Calculated results with some random noise added

With approximate r²SCAN, we obtain for He migration by the interstitial mechanism in BN (F-43m) (zinc-blende, charge 0) a migration barrier (in all three dimensions) of 2.1 eV. With approximate HSE06, we obtain for the vacancy–lanthanum complex (VO–LaAl) in α-aluminum(III) oxide (No. 167) a transition level above valence band (-1/-2) of 8.25 eV. With approximate HSE06, we obtain for the vacancy–zirconium complex (VHf–ZrHf) in monoclinic hafnium(IV) oxide (No. 14) (remark: the host may rearrange around Zr_Hf–v_Hf(0); the host may rearrange around Zr_Hf–v_Hf(-1)) a transition level above valence band (0/-1) of 2.06 eV. With approximate HSE06, we obtain for the carbon–carbon complex (CN–CN) in aluminium nitride (remark: C_N–C_N(+4) may not be converged) a binding energy (positive if they attract) (C_N(+1) + C_N(+3) → C_N–C_N(+4)) of 3.57 eV. With approximate HSE06, we obtain for C on O's site next to Ti on Ga's site in beta-Ga2O3 (C2/m) a binding energy (positive if they attract) (Fermi level at the conduction band's bottom) of 0.2 eV. Calculations on a defect pair of a vacancy on the silicon sublattice and a vanadium substitutional on silicon in 4H-carborundum with approximate HSE06 (remark: vanadium_Si–v_Si can rearrange into a lower defect; v_Si can rearrange into a lower defect) yield a binding energy (positive if they attract) (vanadium_Si(0) + v_Si(-1) → vanadium_Si–v_Si(-1)) of 0.61 eV. With approximate HSE06, we obtain for the silicon–aluminum complex (Siᵢ–Al_Si) in elemental silicon (remark: Al_Si–Si_i(+1) has rearranged away from the named sites) a binding energy (positive if they attract) (Al_Si(-1) + Si_i(+2) → Al_Si–Si_i(+1)) of 2 eV. Calculations on diffusion of boron-site germanium via boron vacancies in zinc-blende boron monoarsenide (q = -2) with approximate HSE06 yield a migration barrier (in all three dimensions) of 4.03 eV. Calculations on the hydrogen–vacancy complex (Hᵢ–V_Ge) in zinc-blende Si₀.₅Ge₀.₅ (No. 216) (ordered alloy phase) with approximate HSE06 (remark: v_Ge–H_i(-2) can rearrange into a lower defect; v_Ge–H_i(-3) can rearrange into a lower defect; at or just beyond a band edge in HSE06) yield a transition level above valence band (-2/-3) of 1.62 eV. With approximate HSE06, we obtain for the oxygen–aluminum complex (Oᵢ–Al_Ga) in indium gallium zinc oxide (No. 10) (ordered alloy phase) a transition level below conduction band (+2/+1) of 2.59 eV. With approximate HSE06, we obtain for the silicon–nitrogen complex (SiIn–NO) in bixbyite diindium trioxide (remark: N_O–Si_In(+5) has rearranged away from the named sites; N_O–Si_In(+5) may not be converged; the host may rearrange around N_O–Si_In(+5)) a transition level above valence band (+5/+4) of 0.56 eV. Calculations on Mg on Ti's site next to a vacancy of O in anatase TiO2 (I41/amd) with approximate HSE06 yield a binding energy (positive if they attract) (Fermi level at mid-gap) of 0.52 eV. With approximate HSE06, we obtain for N on O's site next to Y on Ge's site in α-quartz GeO2 (P3121) (remark: N_O–Y_Ge can rearrange into a lower defect; Y_Ge can rearrange into a lower defect) a binding energy (positive if they attract) (N_O(0) + Y_Ge(0) → N_O–Y_Ge(0)) of 1.34 eV. With approximate HSE06, we obtain for the vacancy–nitrogen complex (VO–NO) in cuprite (red copper oxide) a transition level above valence band (0/-1) of 0.52 eV. Calculations on the titanium–carbon complex (TiSi–CSi) in β-trisilicon tetranitride with approximate HSE06 yield a transition level above valence band (+1/0) of 0.9 eV. Calculations on the vacancy–vacancy complex (VO–VHf) in ordered Hf₀.₅Zr₀.₅O₂ (No. 7) (ordered alloy phase) with approximate HSE06 (remark: the host may rearrange around v_Hf–v_O(+2); a lower state of v_Hf–v_O(+2) may be missing; the host may rearrange around v_Hf–v_O(+1)) yield a transition level above valence band (+2/+1) of 1.23 eV.